| compound | space group | case | functional | remark | result |
|---|---|---|---|---|---|
| CuZn2InSe4 | I-42m | Mg on In's site, in the growth that favours it most | ML-r2SCAN with HSE06 band edges | further charges may be stable | midgap formation energy 0.26 eV |
| BaCaSnS4 | Fdd2 | (100) surface | ML-r²SCAN | - | Cl adsorption energy (r2SCAN) -0.39 eV |
| Cl6Li2Sn | R-3, no. 148 | - | ML-r2SCAN+rVV10 | - | hole mass 2.94 m_0 |
| InAsP (P fraction 0.8125)/InGaAs (In fraction 0.1875) heterojunction grown on GaSb(001) | - | - | ML-HSE06+SOC | this method failed a lab check | valence band offset (InAs0.1875P0.8125 relative to In0.1875Ga0.8125As) -0.45 eV |
| Zr12Ag8Os3O20 | I4mm | (105) surface | ML-r²SCAN | - | surface energy γ 1.33 J/m2 |
| Os(0001) on Ni2B(101) (CuAl2 structure) | - | - | ML-r2SCAN+rVV10 | this method failed a lab check | interface separation energy 4.93 J/m2 |
| F5I4Pb2Rb3Sr | P1, no. 1 | - | ML-r2SCAN and r2SCAN+rVV10 | - | ε_inf 3.36 |
| Fm-3m Al(100) on Im-3m Nb(100) | - | - | ML-r2SCAN+rVV10 | this method failed a lab check | work of separation per unit area 3.80 J/m2 |
| P6/mmm LaCu2(10-10) on Pnma GdScO3(100) | - | - | ML-r2SCAN+rVV10 | this method failed a lab check | work of separation per unit area 1.63 J/m2 |
| Zr3Ba/HfO2 interface | - | - | ML-r²SCAN | a learned potential made the glass; this method failed a lab check | effective work function (EWF) 3.25 eV |
| BeP2 | R3, no. 146 | - | ML-vdW-DF3-opt2 | - | estimated band gap 0.95 eV |
| C5Ta8 | R-3m, no. 166 | - | ML-r²SCAN | - | electron-phonon resistivity at 300 K 40.0 μΩ-cm |
| Ca13GaSr5Y | P4/mmm, no. 123 | - | ML-r²SCAN | - | estimated band gap 0.00 eV |
| P63/mmc WSe2(0001) on P-43m Cu3TaSe4(110) | - | - | ML-r2SCAN+rVV10 with HSE06 band edges | - | valence band offset (WSe2 relative to Cu3TaSe4) -0.29 eV |
| CuNb3(001) surface | P4/nmm, no. 129 | - | ML-r²SCAN | - | surface energy γ 2.00 J/m2 |
| Ni with B in solid solution (600 K) | - | - | ML-r²SCAN | - | ΔG_seg (bulk → GB) -1.62 eV |